At the ML-r2SCAN meta-GGA level, BP7O10N6 in Amm2 shows a me* of 0.87 m_e.